# Machine-learning estimates for possibly hypothetical materials (not first-principles results)

Calculations on FeMgB metallic glass (atomic ratio Fe:Mg:B = 60:9:31) with ML-r2SCAN (remark: a learned potential made the glass; the modulus is about 15% above a fully relaxed glass's) yield an E of 175 GPa.
With ML-r2SCAN, we obtain for ScCo4Bi (space group F-43m) an unscreened plasma frequency of 2.9 eV.
With ML-r2SCAN, we obtain for Mo5N4 (space group P63/mmc) a predicted band gap of 0.0 eV.
Calculations on W₁₆Ba₇SbO₄₈ (space group P1) with ML-r²SCAN+U yield a ΔHf of -2.4 eV/atom.
With ML-HSE06, we obtain for RbZn₂BO₃F₂ (space group R32) a high-frequency dielectric constant of 2.2.
With ML-r2SCAN, we obtain for Au8SiSn2 (space group C2/m) an unscreened plasma frequency of 5.3 eV.
Calculations on SnBaAs₂ (space group Pm) with ML-r²SCAN+rVV10 (remark: without LO-TO splitting) yield a maximum zone-center phonon frequency (no LO-TO splitting) of 233 cm^-1.
With an ML model of the study of a defect (r²SCAN, against HSE06's band edges), we obtain for interstitial H in AgInSe2 (space group I-42d) (remark: further charges may be stable) a defect formation enthalpy at mid-gap EF under the growth conditions most favourable to the defect of 1.2 eV.
Calculations on InCuK₂Cl₆ (space group Pnna) with ML-r²SCAN+rVV10 yield a shear modulus G of 10 GPa.
With ML-r2SCAN, we obtain for Na₂Si₂O₅ (space group Pbcm) a shear modulus G of 33 GPa.
Calculations on a-GeTeSeS (atomic ratio Ge:Te:Se:S = 33:16:37:14) with ML-r²SCAN+rVV10 (remark: a learned potential made the glass) yield an E_form of -0.1 eV/atom.
With ML-r2SCAN, we obtain for FeTe₇Mo₃IrSe (space group P4̄2₁m) an unscreened plasma frequency of 0.9 eV.